These calculated values have been blurred a little, so none is exact.

What does approximate r2SCAN+rVV10 with HSE06 band edges give for the valence band discontinuity ΔE_v (positive if higher in WTe2) of a PbFI/WTe2 van der Waals heterostructure (remark: this method failed a lab check: barrier for holes)? about 2.5 eV.
Approximate r2SCAN+rVV10 with HSE06 band edges valence band discontinuity ΔE_v (positive if higher in MoSi2N4) for WSi2N4 on MoSi2N4 (remark: this method failed a lab check: barrier for holes): -0.3 eV.
System: a ZrSSe/MoSi2N4 van der Waals heterostructure (remark: this method failed a lab check: barrier for holes); functional: approximate r2SCAN+rVV10 with HSE06 band edges; valence band discontinuity ΔE_v (positive if higher in MoSi2N4): about 0.18 eV.
Method: approximate r2SCAN+rVV10 with HSE06 band edges; property: valence band discontinuity ΔE_v (positive if higher in MoSeS); structure: SnS2 on MoSeS (remark: this method failed a lab check: barrier for holes); value: 0.79 eV.
According to approximate r2SCAN+rVV10 with HSE06 band edges, the valence band discontinuity ΔE_v (positive if higher in BiBrTe) for a PtS2/BiBrTe van der Waals heterostructure (remark: this method failed a lab check: barrier for holes) equals 0.55 eV.
Method: approximate r2SCAN+rVV10 with HSE06 band edges; property: valence band discontinuity ΔE_v (positive if higher in Bi2Te2Se); structure: TiNBr on Bi2Te2Se (remark: unreliable, as it has next to no gap; this method failed a lab check: barrier for holes); value: 1.16 eV.
For a system consisting of a WSi2N4/GeSe van der Waals heterostructure (remark: this method failed a lab check: barrier for holes), the approximate r2SCAN+rVV10 with HSE06 band edges valence band discontinuity ΔE_v (positive if higher in GeSe) is 0.82 eV.
Modelling PtSeS on PdSe2 (remark: this method failed a lab check: barrier for holes) with approximate r2SCAN+rVV10 with HSE06 band edges, one finds that the valence band discontinuity ΔE_v (positive if higher in PdSe2) is about 0.4 eV.
In approximate r2SCAN+rVV10 with HSE06 band edges, the valence band discontinuity ΔE_v (positive if higher in WTeS) associated with LaOI on WTeS (remark: this method failed a lab check: barrier for holes) is 0.98 eV.
For the valence band discontinuity ΔE_v (positive if higher in SnS2) of a WSi2N4/SnS2 van der Waals heterostructure (remark: this method failed a lab check: barrier for holes), approximate r2SCAN+rVV10 with HSE06 band edges yields about -1.8 eV.
